Machine-learning estimates, not calculations

formula; theory; remark; work of separation [J m-2]
rutile RuO₂(100)/trigonal PtS₂(0001) interface; ML-r2SCAN+rVV10; this method failed a lab check: work of separation; 0.39
cubic GaP(110)/cubic Mg₂Sn(110) interface; ML-r2SCAN+rVV10; -; 0.84